Estimates, from a fitted model

# ML-estimated band-gap energy [eV]; ML-estimated formation enthalpy [eV/atom]; ML-estimated melting point [K]
InSnSe3 is 1.3, -0.50, 963
Zr2TeF6 is 3.1, -3.46, 1255
ordered Hg0.5Cd0.5Te is 0.38, -0.32, 1056
Ru0.99Pd0.01S1.95 is 1.3, -0.70, 1901
Ba0.9Sr0.1BiClO2 is 3.6, -2.21, 1302
PrBi0.1In0.9O3 is 3.8, -2.77, 2012
Ag2BaGeTe4 is 0.9, -0.60, 1042
Ag2In1.8Ga0.2GeSe6 is 1.6, -0.45, 1021
BaHg0.8Cd0.2S2 is 2.1, -1.38, 1238
CdCu0.5Ag1.5SiTe4 is 1.3, -0.23, 977
Ag4BiAs3Se7 is 0.9, -0.17, 834
Li3B6IO10 [Pnma] is 6.3, -2.56, 1104
HfSe0.05S2.95 is 2.1, -1.50, 1565
TaLiS2O7 is 4.3, -2.02, 969
Ca6Be3Ga2As8 is 1.2, -0.90, 1574
Al0.23Ga0.77As is 1.7, -0.47, 1458
CsIn0.66W1.34O6 is 4.4, -2.20, 1286
GeSb is 0.63, -0.02, 716
NiS0.8O0.2 is 0.68, -0.58, 1419
Sb1.05As1.95S2 [C2/m] is 1.2, -0.19, 793
Ba2As1.76Sb0.24Se5 [P21] is 1.4, -1.15, 1052
RbSnBr2.3Cl0.7 is 2.4, -1.38, 586
MnV1.7P0.3O6 is 1.8, -2.37, 1225
AgSnIrS4 is 1.1, -0.48, 1270
Sn2TeBr6 is 2.4, -0.69, 503
As0.17P0.83 is 0.17, -0.03, 884
BaTb2O4 is 4.7, -3.63, 2351
KGa2NdO5 is 4.3, -2.67, 1678
Nd1.8Pr0.2O3 is 4.8, -3.73, 2365
TaBrO4 is 3.5, -1.58, 1020
GaIr4In2Si4 is 0.50, -0.54, 1582
orthorhombic EuAg2GeSe4 [I222] is 1.7, -0.79, 1093